Estimates from a network trained on simulations for known or invented materials:

## PtSn/AlAs(110) Schottky contact
ML-DFT-r2SCAN results
interface energy: 0.78 J/m2

## YScSiO₅ (#15)
ML-GW (G₀W₀@r2SCAN) results
estimated energy gap: 7.39 eV

## Sc(0001) in contact with Hf-terminated SrHfO₃(010)
ML-r2SCAN+rVV10 with HSE06 band edges results
n-type Schottky barrier height: 1.13 eV

## LaAs₂ (#14), Cr at the As position
ML-r2SCAN+rVV10 with HSE06 band edges results
remark: further charges may be stable
(1+/0) CTL above the VBM: 0.05 eV

## LaC₂/SiGe(110) Schottky contact
ML-r2SCAN with HSE06 band edges results
remark: this method failed a lab check
n-type Schottky barrier height: 0.65 eV

## Sr₂₄Hf₅ZrO₃₆ (#147), (112̄1) face
ML-DFT-r2SCAN results
specific surface energy: 1.04 J/m2

## AlZn5Cd5In (Cmmm)
ML-DFT-r2SCAN results
plasma frequency: 7.65 eV

## RbYTe₂ (#166)
ML-r2SCAN+rVV10 results
E_form: -1.67 eV atom⁻¹

## Mg₂CoCuTe₂Se₂ (#129), (1 0 1) face, from the bulk band edges
ML-DFT-HSE06 results
ionization potential (IP): 5.59 eV

## Na₂LiGaAs₂ (#64), Si at the As position, in the growth that favours it most
ML-r2SCAN+rVV10 with HSE06 band edges results
remark: further charges may be stable
ΔH_f (E_F = E_VBM + E_g/2): 0.99 eV

## C2/m TiO(001) on C2/c Cu6Sn5(110)
ML-r2SCAN+rVV10 results
remark: this method failed a lab check
work of separation: 1.95 J/m2

## YBiGaSbO₇ (#74)
ML-r2SCAN, quasi-harmonic to first order results
r2SCAN-calculated average linear thermal expansivity at room temperature: 8.2 ppm/K

## Be₃Sc on HfO₂
ML-DFT-r2SCAN results
remark: a learned potential made the glass
unrelaxed W_sep: 3.57 J/m2

## Fd-3m PrPt2(111) on P4/nmm Ba2OTe(001)
ML-r2SCAN+rVV10 with HSE06 band edges results
remark: this method failed a lab check; 4f levels left out
n-type Schottky barrier height: 0.25 eV

## LaFe₃Sc₄O₁₂ (#9)
ML-r2SCAN+U results
shear modulus G: 79 GPa

## Al₂Fe₄O₉ (#55)
ML-r2SCAN+U results
shear modulus G: 84 GPa

## Fe₂In₄O₉ (#2), (0 0 1) face
ML-DFT-r2SCAN results
specific surface energy: 1.10 J/m2

## TaPd₂/AlGaSb₂(110) Schottky contact
ML-r2SCAN with HSE06 band edges results
remark: this method failed a lab check
n-type Schottky barrier height: 0.44 eV

## Al₃SbAs₂ (#36)
ML-r2SCAN+rVV10 results
shear modulus G: 38.0 GPa

## Tl₂PaP₂S₆ (#2)
ML-r2SCAN+rVV10 results
estimated energy gap: 0.90 eV

## amorphous Zr₀.₄₆Ba₀.₃₅Al₀.₁₉Ox
ML-DFT-r2SCAN results
remark: a learned potential made the glass
static k value: 16.1

## amorphous Ge39As5Se56
ML-r2SCAN with HSE06's shift results
remark: a learned potential made the glass; this method failed a lab check
estimated band gap energy by the Tauc method: 1.24 eV

## AlₓGa₁₋ₓAs (x = 0.0625)/InₓAl₁₋ₓP (x = 0.3125) heterojunction, pseudomorphic on GaAs(001)
ML-HSE06+SOC results
remark: this method failed a lab check
barrier height for holes going from Al₀.₀₆₂₅Ga₀.₉₃₇₅As to In₀.₃₁₂₅Al₀.₆₈₇₅P: 0.78 eV

## BiGaO₃ (#167)
ML-r2SCANh results
remark: without LO-TO splitting
highest Γ-point phonon frequency: 662 cm^-1